Predictions of a model fitted to DFT for known or invented materials

Crystal; Space group; System; Theory; Remark; Result
cubic SrS(100) with a tetragonal RbAlF4(111) overlayer; -; -; ML-r2SCAN+rVV10; this method failed a lab check; work of separation 0.50 J/m²
Rh2Al; Pnma; (121) surface; ML-RPBE; -; adsorption energy of CH3 by RPBE 0.73 eV
NaBrSe4; No. 88; -; ML-hybrid DFT (HSE06); without LO-TO splitting; highest zone-center phonon frequency 251 cm⁻¹
W3Os/a-SiO2; -; -; ML-DFT (r2SCAN); a learned potential made the glass; unrelaxed work of separation 1.72 J/m²
Ag2MnSiSe4; No. 121; neutral vacant Ag site, Ag-rich growth conditions; ML-r2SCAN+rVV10; -; formation energy 0.38 eV
strontium zirconium tantalum oxide Sr2ZrTaO6; No. 14; -; ML-hybrid DFT (HSE06); -; predicted band gap 0.00 eV
AlB3O6; C2; neutral O vacancy, O-rich; ML-DFT (r2SCAN); -; formation energy 6.03 eV
Cs2Rb4UAg3Se7; No. 193; -; ML-r2SCAN+rVV10; -; hole mass 1.99 m_e
zinc indium aluminum oxide Zn2InAl3O8; No. 166; -; ML-DFT (r2SCAN); -; hole mass 2.40 m_e
WIr on SiGe(001); -; -; ML-r2SCAN with HSE06 band edges; this method failed a lab check; electron barrier 0.75 eV
Ba3OTe2; No. 15; -; ML-r2SCAN+rVV10; -; hole mass 1.28 m_e
ThSc3P4; R3m; -; ML-DFT (r2SCAN); -; mean linear thermal expansion at 300 K 9.1 ppm/K